At the ML-r²SCAN+rVV10 level, the AgMgInS<sub>3</sub>(110) surface [I-42d] shows an E<sub>vac</sub> − E<sub>VBM</sub> of 6.2 eV.
According to ML-r²SCAN+rVV10 with HSE06 band edges, Pnma Mg2SiO4(101) on F-43m InP(110) has a valence band offset E<sub>v</sub>(film) − E<sub>v</sub>(substrate) of -2.3 eV.
At the ML-r2SCAN level, the (201) surface of LaCoN2 [P4/nmm] shows a surface energy σ of 1.1 J m-2.
According to ML-r2SCAN, the IrSiTe(001) surface [P2<sub>1</sub>/c] (from the bulk band edges) has an E<sub>vac</sub> − E<sub>VBM</sub> of 5.3 eV.
According to ML-r²SCAN+rVV10 with HSE06 band edges, ML GaS on a Rh(111) electrode (remark: this method failed a lab check) has an n-SBH of 1.0 eV.
At the ML-r²SCAN with HSE06's shift level, non-crystalline SiAlZrON (19.1 at.% Si, 14.8 at.% Al, 5.1 at.% Zr, 41.4 at.% O and 19.5 at.% N) (remark: a learned potential made the glass; this method failed a lab check) shows an estimated optical gap E<sub>opt</sub> from Tauc extrapolation of 4.2 eV.
According to ML-r2SCAN, the (110) surface of ScCuZn2 [Fm-3m] has a vacuum work function of 3.9 eV.
At the ML-HSE06 level, Sr<sub>2</sub>Cu(NO<sub>4</sub>)<sub>2</sub> [P-1] shows a high-frequency relative permittivity of 2.7.